Calculated results with some random noise added

1. 4H-SiC, C_Si-P_Si pair: approximate DFT-HSE06 binding energy (positive if they attract) (C_Si(0) + P_Si(+1) → C_Si–P_Si(+1)) -0.08 eV
2. β-Ga2O3 (space group C2/m, no. 12), O_i-O_i pair: approximate DFT-HSE06 transition level below conduction band (0/-2) 1.39 eV
3. sinoite (Si2N2O), P_Si-P_Si pair: approximate DFT-HSE06 binding energy (positive if they attract) (Fermi level at the valence band's top) -0.72 eV
4. wurtzite ZnO (space group P63mc), N on O's site next to Na on Zn's site: approximate DFT-HSE06 transition level above valence band (+2/-1) 0.91 eV